These calculated values have been blurred a little, so none is exact.

For the lowest energy found relative to the nearest pair (charge +3, 4.24 Å apart) of a V(O)-Nb(Ti) pair in anatase titanium dioxide (I4_1/amd), approximate DFT-r2SCAN yields -0.34 eV.
[approximate DFT-HSE06] The transition level below conduction band (0/-2) for an O(i)-C(Si) pair in 4H-silicon carbide (remark: C_Si–O_i can rearrange into a lower defect; at or just beyond a band edge in HSE06) is about 0.1 eV.
The approximate DFT-HSE06 number for the transition level above valence band (0/-1) of N(O) in ferroelectric orthorhombic hafnia is 2.27 eV.
What does approximate DFT-HSE06 give for the binding energy (positive if they attract) (between neutral defects) of an O(N)-Li(Ga) pair in wurtzite gallium nitride? 3.89 eV.
Estimated segregation energy per defect for a Σ3(111) grain boundary in Mo with O in hole 1 (approximate r2SCAN (Ansatz, on a learned potential's structure, mesh ang: 32)): -2.2 eV.
With approximate r2SCAN+rVV10 with HSE06 band edges, the hole barrier from the lower sheet into the upper for SnS on ZrSe2 (remark: unreliable, as it has next to no gap; this method failed a lab check: barrier for holes) is about -0.6 eV.
For the segregation energy at the deepest site for Tl in Ru at 450 K, the approximate DFT-r2SCAN value is -1.34 eV.
For Fe_Al or Fe_Ga at the AlAs/GaAs(001) interface (1.56×10¹⁴ per cm²), approximate DFT-HSE06 gives the energy relative to the main interface site (in place of Ga, in the fourth atomic layer of GaAs) as 0.02 eV.
For F on O's site next to F on O's site in Si2N2O (Cmc21), approximate PBE0 gives the transition level above valence band (+2/0) as 3.40 eV.
Entry for vacancy-mediated Mg diffusion on the Ga sublattice in wurtzite gallium nitride (q=-4) (remark: The guest and the vacancy have formal charges of one sign, so they may repel, and be kept together only by the definition): approximate DFT-r2SCAN top of the highest hop in which the guest moves = 2.06 eV.
The approximate r2SCAN+rVV10 with HSE06 band edges data give the hole barrier from the lower sheet into the upper for WSSe on MoSe2 (remark: this method failed a lab check: barrier for holes) as -0.32 eV.
